ordered Hf0.875Ti0.125Th2N4 (Pnma, #62), carriers: holes by ML-HSE06 with spin-orbit coupling where it matters, averaged at 300 K, over all directions → avg. m_h* at the HSE06 level 1.09 m_e